# Estimates from a network trained on simulations for known or invented materials (not first-principles results)

## KNiSbO4 in Cm
ML-r2SCAN+U results
formation enthalpy: -1.63 eV/atom

## zinc rhodium germanide (ZnRh<sub>2</sub>Ge) in Fm-3m
ML-DFT-r2SCAN results
formation enthalpy: -0.50 eV/atom

## Ag<sub>2</sub>CoAl intermetallic in P4mm
ML-DFT-r2SCAN results
formation enthalpy: -0.07 eV/atom

## CuAu3Al2 in Imma
ML-DFT-r2SCAN results
formation enthalpy: -0.28 eV/atom

## ZnSn(SO4)3 in P21/c
ML-DFT-r2SCAN results
formation enthalpy: -1.51 eV/atom

## Ti<sub>2</sub>Ga<sub>2</sub>Cu<sub>7</sub>Ni<sub>21</sub> intermetallic in R3m
ML-DFT-r2SCAN results
formation enthalpy: -0.14 eV/atom

## Li<sub>6</sub>Mn<sub>4</sub>TeF<sub>12</sub> in I-43m
ML-r2SCAN+U results
formation enthalpy: -2.82 eV/atom

## PrTi<sub>3</sub>ZnSO<sub>8</sub> in P-1
ML-DFT-r2SCAN results
formation enthalpy: -2.91 eV/atom